ML-DFT (r2SCAN) gives the Ir host with Zr solute at T = 400 K a grain boundary segregation free energy of -0.81 eV.
ML-HSE06 with spin–orbit coupling gives the interface of InGaAs (93.75% In) with In$_{0.3125}$Al$_{0.4375}$Ga$_{0.25}$As$_{0.3125}$P$_{0.6875}$ (substrate: GaSb(001)) (remark: this method failed a lab check) a hole barrier from In$_{0.9375}$Ga$_{0.0625}$As into In$_{0.3125}$Al$_{0.4375}$Ga$_{0.25}$As$_{0.3125}$P$_{0.6875}$ of 0.10 eV.
ML-r²SCAN+rVV10 gives melt-quenched amorphous silicon boron strontium oxynitride (B/(Si+B+Sr) = 0.28, Sr/(Si+B+Sr) = 0.11, N/(N+O) = 0.1) (remark: a learned potential made the glass) a formation energy of -2.69 eV/atom.
ML-DFT (r2SCAN) predicts that the Heusler ScNi$_2$In (110) surface has a surface energy γ of 1.45 J/m².
ML-hybrid DFT (HSE06) predicts that the Cs$_2$KLuCl$_6$ (100) surface (No. 225) (from the bulk band edges) has an IP of 7.20 eV.
ML-r²SCAN+rVV10 predicts that the ML SnO/Au(110) interface has a work of adhesion W$_{adh}$ for rigid separation of 1.25 J/m².
ML-hybrid DFT (HSE06) predicts that K$_2$CoTe$_2$S (No. 2) has a predicted energy gap of 1.18 eV.
ML-r²SCAN+U gives GaCr(CO$_3$)$_2$ (No. 114) an effective mass of holes of 8.6 mₑ.